# ML estimates for known or invented materials

Task: estimate the ML-GGA-PBEsol result for the (1 7 1) surface of C1 N1 O2 Ti6 (space group Cmmm).
Answer: work function 3.4 eV